However they are worded, all statements below give machine-learned estimates of the named method's results, not calculations or measurements. Some random noise has been added.

What does surrogate HSE give for the binding energy E_b for neutral pair from neutral constituents (positive means attraction) of a substitutional Ge atom adjacent to interstitial C in C (Fd-3m)? 0.09 eV.
Surrogate HSE binding energy (positive if they attract) (between neutral defects) for the titanium–titanium complex (Tiᵢ–Ti_In) in bixbyite indium sesquioxide: -0.1 eV.
For the binding energy (positive if they attract) (between neutral defects) for a Va_Ti-Pd_i pair in tetragonal TiSrO3, the surrogate HSE value is about 7.5 eV.
As for the O_i-As_B complex in h-BN (P63/mmc, hexagonal), the binding energy (positive if they attract) (between neutral defects) with surrogate HSE comes out at 3.8 eV.
Surrogate HSE puts the E_bind for neutral pair from neutral constituents (positive = bound) for interstitial C next to interstitial Sc in 2H-WS2 (P63/mmc) at 0.4 eV.
The surrogate HSE data give the binding energy (positive if they attract) (between neutral defects) for Hf on Zn's site next to Sb on O's site in wurtzite ZnO (P63mc) as about 1.21 eV.
For a nearest-neighbor Mo_{i}–Hf_{i} pair in 4H-CSi (P6_3mc, #186), we find the surrogate HSE pairing energy for neutral pair from neutral constituents (positive means attraction) to be 2.7 eV.
In surrogate HSE, the binding energy of the complex (isolated defects minus complex) for neutral pair from neutral constituents associated with silver at an interstitial site neighboring carbon at an interstitial site in cubic magnesium oxide (No. 225) is 5.0 eV.
Applied to a Cl–C defect pair (Clᵢ–Cᵢ) in α-tin(II) oxide, surrogate HSE gives the E_bind for neutral defects (energy released on pairing) as 0.5 eV.
Turning to Br on O's site next to interstitial Li in HfO2 (Pca21), the surrogate HSE E$_{b}$ for neutral pair from neutral constituents (positive if bound) amounts to about 0.1 eV.
For a system consisting of the Br–Co complex (Br_O–Co_La) in hexagonal La₂O₃ (P-3m1), the surrogate HSE binding energy for neutral pair from neutral constituents (positive means attraction) is 2.1 eV.
Modelling C on S's site next to Te on S's site in 2H-MoS2 (P63/mmc) with surrogate HSE, one finds that the Eb for neutral defects (positive if bound) is about 0.5 eV.
The value we adopt for the surrogate HSE complex binding energy (energy released on pairing) for neutral defects of the (W_Al + Ag_i) complex in corundum (Al2O3) is 0.6 eV.
